# Approximate values from a learned model for materials that may not exist (not first-principles results)

Crystal; Space group; Theory; Poisson ratio (ν)
SrThO₃; C2; ML-r2SCAN; 0.319
TiTaO₂; R-3m; ML-r2SCAN; 0.281
Ca₂Ni₃MgAs₄; P-4m2; ML-r2SCAN; 0.307
SnCo₃As₂; Pmmn; ML-r2SCAN; 0.278
HgI2; P-3m1; ML-r2SCAN+rVV10; 0.312
Pb4Hf3TiO12; Cm; ML-r2SCAN; 0.325
Ac₃Al₄; R-3; ML-r2SCAN; 0.300
Sr₃In₂Ni₂O₇; P1; ML-r2SCAN; 0.301
LaGaSe2; Pnma; ML-r2SCAN; 0.254
MnRu3O6(PO4)2; P21/m; ML-r2SCAN+U; 0.236
La₂BiSi₂; Cmmm; ML-r2SCAN; 0.305
CuNiAsF6; P-31c; ML-r2SCAN+U; 0.386
Sr6La18In4Si3Ge; P1; ML-r2SCAN; 0.273
CrNi₂Pd; P4/mmm; ML-r2SCAN; 0.285
ScZr3Sb2; P4mm; ML-r2SCAN+rVV10; 0.335
BaMoO₄; Cmcm; ML-r2SCAN; 0.353
ScTaO₄; I4₁md; ML-r2SCAN; 0.293
Zr₂Nb₂Rh; I4/mmm; ML-r2SCAN; 0.357
Ba2AlCrSe5; Cmc21; ML-r2SCAN+rVV10; 0.284
La₃Ti₂Zn₂₂Cu₄Pd₇; P4mm; ML-r2SCAN; 0.346
Y6SnSi2Se3; C2/m; ML-r2SCAN+rVV10; 0.245
SrO₂Si₂; I4/mmm; ML-r2SCAN; 0.267
Sr₃AlNbO₇; I4mm; ML-r2SCAN+U; 0.247
YCrB₄; Pbam; ML-r2SCAN; 0.115